Approximate values from a learned model for possibly hypothetical materials (not simulated directly)

Ca2TlF8 (P-1) was studied in ML-DFT (r2SCAN), where its longitudinal wave velocity equals 4.52 km/s.
Ag3O5F (P21) was studied in ML-r²SCAN+U, where its longitudinal wave velocity equals 3.87 km/s.
Within ML-DFT (r2SCAN), Rh4GaGe3 (Cm) is found to have a longitudinal wave velocity of 5.09 km/s.
CaAg2SnSe4 (I-42m) was studied in ML-DFT (r2SCAN), where its longitudinal wave velocity equals 3.13 km/s.
Within ML-r²SCAN+rVV10, MnSn3Se4 (Cmmm) is found to have a longitudinal wave velocity of 4.05 km/s.
Within ML-r²SCAN+rVV10, BiCuTiO4 (Pmc21) is found to have a longitudinal wave velocity of 4.33 km/s.
LaNiRhGa2 (I-4m2) was studied in ML-DFT (r2SCAN), where its longitudinal wave velocity equals 4.44 km/s.
Hf3S2 (I4/mmm) was studied in ML-r²SCAN+rVV10, where its longitudinal wave velocity equals 4.24 km/s.
Mn3La10 (P63/mmc) was studied in ML-DFT (r2SCAN), where its longitudinal wave velocity equals 2.71 km/s.
Sr2AmMoO6 (I4/m) was studied in ML-DFT (r2SCAN), where its longitudinal wave velocity equals 5.60 km/s.
Within ML-DFT (r2SCAN), CoRh2Fe4 (P4/mmm) is found to have a longitudinal wave velocity of 5.85 km/s.
Within ML-DFT (r2SCAN), PAlZn4 (C2/m) is found to have a longitudinal wave velocity of 4.46 km/s.
Within ML-DFT (r2SCAN), SrCaNi2Ge2 (P4mm) is found to have a longitudinal wave velocity of 4.13 km/s.
Y3CuZn (Cmcm) was studied in ML-DFT (r2SCAN), where its longitudinal wave velocity equals 4.37 km/s.
Within ML-DFT (r2SCAN), Sr2Cu3B2 (C2/m) is found to have a longitudinal wave velocity of 4.42 km/s.
Pd3Au2La2 (R-3m) was studied in ML-DFT (r2SCAN), where its longitudinal wave velocity equals 3.43 km/s.
Mn2CrNi8SnPd4 (P3m1) was studied in ML-DFT (r2SCAN), where its longitudinal wave velocity equals 5.28 km/s.
Within ML-DFT (r2SCAN), Ba3Cu3Sc4O12 (P-1) is found to have a longitudinal wave velocity of 6.06 km/s.
Tl2MoO6 (I41/acd) was studied in ML-DFT (r2SCAN), where its longitudinal wave velocity equals 4.27 km/s.
Within ML-r²SCAN+U, CoPtVO6 (P42nm) is found to have a longitudinal wave velocity of 7.27 km/s.
Within ML-DFT (r2SCAN), NiPd3Ga4 (R3) is found to have a longitudinal wave velocity of 4.92 km/s.
Within ML-DFT (r2SCAN), Li2MnSnSe4 (Pc) is found to have a longitudinal wave velocity of 3.51 km/s.
Tc2Al6B (Fm-3m) was studied in ML-DFT (r2SCAN), where its longitudinal wave velocity equals 7.00 km/s.
Within ML-DFT (r2SCAN), NiPd3 (R-3m) is found to have a longitudinal wave velocity of 4.94 km/s.